Estimated by a model fitted to DFT

Cd on Si's site next to a vacancy of Si in β-Si3N4 was studied in estimated HSE06, where its binding energy (positive if they attract) (between neutral defects) equals 2.39 eV.
Within ML-estimated hybrid DFT (HSE06), C at a substitutional site neighboring vanadium at an interstitial site in diamond cubic Si is found to have a pairing energy (isolated defects minus complex) for C_Si^0 + vanadium_i^0 → (C_Si–vanadium_i)^0 of 0.26 eV.
Within ML-predicted HSE06, a complex of Ca occupying one La site and substitutional S on the O site at nearest-neighbour separation in hexagonal La2O3 (P-3m1) is found to have an energy gain upon Ca_La(-1) + S_O(0) → Ca_La–S_O(-1) of 0.39 eV.
Within surrogate HSE06, a nearest-neighbor pair of a beryllium interstitial and iron substituting for aluminum in rhombohedral LaAlO3 (R-3c) is found to have a binding energy (positive if they attract) (between neutral defects) of 1.66 eV.
Interstitial lithium next to an extra, interstitial manganese atom in zinc-blende InP (F-43m) was studied in ML-estimated HSE06, where its binding energy of the +2 complex equals -0.08 eV.
Interstitial O and the Te-on-As substitution on neighbouring sites in zinc-blende GaAs was studied in ML-HSE06, where its E_B (neutral) equals 0.05 eV.
A Sb-on-C substitution paired with interstitial vanadium in 4H-silicon carbide was studied in estimated DFT-HSE06, where its binding energy (Sb$_{C}^{+1}$ + vanadium$_{i}^{+3}$ → (Sb$_{C}$–vanadium$_{i}$)$^{+4}$, energy cost of separating the pair) equals -0.9 eV.
Within ML-predicted HSE06, the 1NN complex of one Re atom in place of a host In atom with Si at a site normally held by In in In0.5Ga0.5As, with In and Ga in alternate (001) planes (the real alloy is mostly random) is found to have a charge-neutral pair binding energy of -0.03 eV.
Within ML-HSE06, a Ti_In substitution beside As on the In site in bixbyite In2O3 is found to have a neutral-state association energy of 0.24 eV.
Si on the Zr sublattice as a nearest neighbour of an extra Cu atom between lattice sites in monoclinic ZrO2 was studied in estimated HSE06, where its binding energy (positive if they attract) (Fermi level at the host's own trapped hole's level) equals 0.53 eV.
The nearest-neighbour pair of the Co_i defect and F at an interstitial site in fluorite CaF2 was studied in ML-estimated HSE06, where its binding energy for all-neutral constituents equals 5.82 eV.
Within ML-estimated HSE06, La on the Al sublattice directly beside interstitial K in alpha-Al2O3 (R-3c) is found to have an energy gain upon La_Al(+1) + K_i(+1) → La_Al–K_i(+2) of 0.05 eV.
Within ML-predicted HSE06, La in place of one Ti atom next to a Li_Ti substitution in rutile TiO2 is found to have a binding energy in the neutral charge state of 1.09 eV.
A complex of substitutional Mg on the Ga sublattice and W at a Ga site in zinc-blende GaP was studied in ML-estimated HSE06, where its binding energy (positive if they attract) (Mg_Ga(-1) + W_Ga(+1) → Mg_Ga–W_Ga(0)) equals 0.43 eV.
Within estimated HSE06, the Be_B-Mn_i pair in cubic BN is found to have a complex binding energy for total charge +2 of 3.04 eV.
A pair made of Hf at a substitutional site and vanadium at a substitutional site in diamond (carbon) was studied in surrogate HSE06, where its complex binding energy (Hf_C^{•} + vanadium_C^{•} ⇌ (Hf_C–vanadium_C)^{••}, positive = bound) equals 0.99 eV.
A nearest-neighbor pair of an oxygen atom at an interstitial site and substitutional silicon on the gallium sublattice in InGaZnO4 (P2/m) (an ordered alloy) was studied in ML-HSE06, where its charge-conserving binding energy for Si_Ga(+1) + O_i(-2) → Si_Ga–O_i(-1) equals 0.98 eV.
Na on Si's site next to a vacancy of O in α-quartz SiO2 was studied in ML-HSE06, where its charge-conserving binding energy for Na_Si(-1) + v_O(+2) → Na_Si–v_O(+1) equals 5.67 eV.
Within ML-HSE06, a nearest-neighbor pair of Li substituting for Y and Ge at an Y site in bixbyite Y2O3 is found to have a binding energy (positive if they attract) (between neutral defects) of 3.99 eV.
A F_i interstitial beside a Be atom at an interstitial site in diamond-cubic Ge was studied in ML-HSE06, where its binding energy (positive if they attract) (Fermi level at the valence band's top) equals 0.83 eV.
Lu on Hf's site next to interstitial vanadium (V, which isn't a vacancy) in monoclinic HfO2 (P21/c) was studied in surrogate HSE06 hybrid DFT, where its Eb (positive means attraction) for (Lu_Hf-vanadiumᵢ)²⁺ formed from Lu_Hf⁻ + vanadiumᵢ³⁺ equals 0.93 eV.
Ta on Cd's site next to interstitial Ni in zinc-blende CdTe was studied in ML-HSE06, where its neutral complex dissociation energy equals 0.12 eV.
P on Si's site next to interstitial Cr in zinc-blende SiGe (an ordered alloy) was studied in ML-HSE06, where its binding energy in the neutral charge state equals 0.37 eV.
The Nb-on-Ga substitution adjacent to the B-on-Ga substitution in wurtzite GaN was studied in surrogate HSE06, where its charge-conserving binding energy for B_Ga(0) + Nb_Ga(0) → B_Ga–Nb_Ga(0) equals 0.3 eV.
A complex of interstitial Na and Na substituting for Zn at nearest-neighbour separation in wurtzite ZnO was studied in surrogate HSE06, where its binding energy (positive if they attract) (Na_Zn(-1) + Na_i(+1) → Na_Zn–Na_i(0)) equals 0.74 eV.
F on As's site next to Li on Al's site in zinc-blende AlAs was studied in ML-HSE06, where its pair binding energy for a Fermi level at the valence band's top equals 1.61 eV.
Within ML-estimated HSE06, S on O's site next to interstitial Na in quartz-type GeO2 is found to have an energy released by the reaction S_O(0) + Na_i(-1) → S_O–Na_i(-1) of 0.64 eV.
The nearest-neighbour configuration of Re substituting for Hf and Mg at a site normally held by Zr in HfZrO4 (Pc) (an ordered alloy) was studied in ML-predicted HSE06, where its equilibrium binding energy at mid-gap equals 0.71 eV.
A complex of a nickel atom occupying a silicon site and an iron interstitial in orthorhombic Si2N2O was studied in ML-predicted HSE06, where its binding energy (positive if they attract) (Fermi level at the valence band's top) equals 1.46 eV.
Within ML-estimated HSE06, the Lu_Mo-Cr_i pair in bulk 2H-MoS2 is found to have a binding energy (positive if they attract) (between neutral defects) of 1.91 eV.
Within ML-predicted HSE06, Nb at a Si site beside Be at a Hf site in zircon-type HfSiO4 is found to have a charge-conserving binding energy for Be_Hf(+1) + Nb_Si(+1) → Be_Hf–Nb_Si(+2) of 0.6 eV.
Substitutional C on the N sublattice next to In replacing an Al atom in wurtzite AlN was studied in estimated HSE06, where its energy gain upon C_N(+5) + In_Al(0) → C_N–In_Al(+5) equals 0.85 eV.